Properties predicted by machine learning for real and hypothetical materials (not first-principles results):

With ML-DFT (r2SCAN), we obtain for AlGaN2 (000-1) covered by TiRe an areal energy density of the interface of 1.02 J m-2.
With ML-DFT (r2SCAN), we obtain for AlGaSb2 (110) covered by YGa2 an areal energy density of the interface of 0.54 J m-2.
With ML-DFT (r2SCAN), we obtain for diamond (111) covered by PdSn3 an areal energy density of the interface of 3.58 J m-2.
With ML-DFT (r2SCAN), we obtain for InP (110) covered by Pt2Ge an areal energy density of the interface of 0.28 J m-2.
With ML-DFT (r2SCAN), we obtain for AlAs (001) covered by ZrGe2 an areal energy density of the interface of 0.34 J m-2.
With ML-DFT (r2SCAN), we obtain for Si (001) covered by TaPd3, with Sb segregation an areal energy density of the interface of 0.33 J m-2.
With ML-DFT (r2SCAN), we obtain for Au3In on BeTe(110) an areal energy density of the interface of 0.52 J m-2.
With ML-DFT (r2SCAN), we obtain for V2C on InAs(110) an areal energy density of the interface of 1.42 J m-2.
Calculations on Cd2SeTe (001) covered by VB2 with ML-DFT (r2SCAN) yield an areal energy density of the interface of 1.67 J m-2.
Calculations on AlGaAs2 (001) covered by Ti3Rh5 with ML-DFT (r2SCAN) yield an areal energy density of the interface of 0.87 J m-2.
Calculations on SiGe (001) covered by FeSn with ML-DFT (r2SCAN) yield an areal energy density of the interface of 1.47 J m-2.
Calculations on BP (001) covered by Pd3B with ML-DFT (r2SCAN) yield an areal energy density of the interface of 0.82 J m-2.
With ML-DFT (r2SCAN), we obtain for GaN (0001) covered by RhIn an areal energy density of the interface of 1.67 J m-2.
Calculations on AlN (0001) covered by TaIr3 with ML-DFT (r2SCAN) yield an areal energy density of the interface of 2.70 J m-2.
With ML-DFT (r2SCAN), we obtain for Si (110) covered by ScPt3, with Sb segregation an areal energy density of the interface of -0.01 J m-2.
Calculations on Si (001) covered by Mg3La, with H segregation with ML-DFT (r2SCAN) yield an areal energy density of the interface of -0.05 J m-2.
With ML-DFT (r2SCAN), we obtain for Ga2AsP (001) covered by CrSi an areal energy density of the interface of 1.75 J m-2.
Calculations on GaN (000-1) covered by NiSi2 with ML-DFT (r2SCAN) yield an areal energy density of the interface of 1.21 J m-2.
With ML-DFT (r2SCAN), we obtain for CdSe (0001) covered by PdH an areal energy density of the interface of 0.29 J m-2.
Calculations on GaP (110) covered by V2C with ML-DFT (r2SCAN) yield an areal energy density of the interface of 1.36 J m-2.
With ML-DFT (r2SCAN), we obtain for ZnTe (110) covered by CrB an areal energy density of the interface of 2.33 J m-2.
Calculations on BP (110) covered by PtGe2 with ML-DFT (r2SCAN) yield an areal energy density of the interface of 1.52 J m-2.
With ML-DFT (r2SCAN), we obtain for ZnS (001) covered by Ir2Si an areal energy density of the interface of 1.36 J m-2.
Calculations on 6H-SiC (000-1) covered by TaNi2Ga with ML-DFT (r2SCAN) yield an areal energy density of the interface of 1.67 J m-2.